Estimates, from a fitted model

Columns: ML-estimated formation enthalpy [eV/atom]; ML-estimated Debye temperature [K]
Sr3Al2Ge3 is -0.56 276
Ta3Mn (space group Pm-3m) is -0.06 298
Bi3Ti is -0.20 143
SrSe2 is -1.54 232
YbCd6Te6 is -0.62 153
CoSi3Mo3 (space group Cmcm) is -0.47 551
Ni2C (space group Fm-3m) is 0.07 448
Ti3B is -0.41 527
SbF3O is -2.08 296
LaW5 (space group P6/mmm) is 0.12 280
Co2EuSe is -0.77 241
BaZrPtS5 is -1.46 231
Cs2TcI6 is -0.95 101
DyIn2Cu4 is -0.29 282
YGe3 is -0.53 326
VGe2 is -0.17 492